Surrogate-model predictions

compound, method, remark, work of separation [J m⁻²]
copper monotelluride (001) (Pmmn)/SrGa4(112) (I4/mmm) junction, estimated r2SCAN+rVV10, -, 0.6
Im-3m Li(110) on Fm-3m Au(100), estimated r2SCAN+rVV10, -, 3
RbSmS2(10-14) (R-3m)/RbTbSe2(10-14) (R-3m) junction, estimated r2SCAN+rVV10, -, 1
Pm-3m NiAl(111) on Pm-3m YPd3(100), estimated r2SCAN+rVV10, -, 3.9
R-3m PdCoO2(0001) on R-3m Ba3V2O8(0001), estimated r2SCAN+rVV10, this method failed a lab check: work of separation, 1.3
dysprosium(0001) (P6_3/mmc)/Nb5N6(0001) (P6_3/mcm) junction, estimated r2SCAN+rVV10, -, 3.2
aluminum tantalate (001) (Pbcn)/CaGa4O7(100) (C2/c) junction, estimated r2SCAN+rVV10, -, 1.8
zinc sulfide (110) (F-43m)/RbErO2(10-14) (R-3m) junction, estimated r2SCAN+rVV10, -, 0.7
P6/mmm FeSn(0001) on P63/mmc SrIn2P2(0001), estimated r2SCAN+rVV10, this method failed a lab check: work of separation, 2
MgAu(111) (Pm-3m)/Bi2In4S9(100) (P2_1/m) junction, estimated r2SCAN+rVV10, this method failed a lab check: work of separation, 0.8
PtAl(110) (P2_13)/HfRu(110) (Pm-3m) junction, estimated r2SCAN+rVV10, -, 3.8
barium orthovanadate (01-12) (R-3m)/tricalcium tungstate (10-1) (P2_1/c) junction, estimated r2SCAN+rVV10, -, 1.3